- Ag<sub>27</sub>Ga<sub>9</sub>MnPd<sub>8</sub>W<sub>3</sub> [I4/mmm, No. 139]: ML-r2SCAN interband ε2 (2 eV) 15.5
- MgSc<sub>2</sub>Y<sub>6</sub> [P4<sub>2</sub>/mnm, No. 136]: ML-r2SCAN interband ε2 (2 eV) 15.1